monolayer ZrS3 on IrO2(110); ML-r2SCAN+rVV10; work of adhesion W_adh for rigid separation: 0.80 J m-2
K3TcO2(CN)4 (P-1); ML-DFT-r2SCAN; K_0: 19.4 GPa
SrTiO3 (P4mm), O migration by the vacancy mechanism, charge: -2, path: the easiest; ML-r2SCAN on a learned potential's paths; migration barrier E_m: 0.49 eV
orthorhombic Ba3H5I (Cmcm, #63); ML-DFT-HSE06; estimated E_gap: 3.25 eV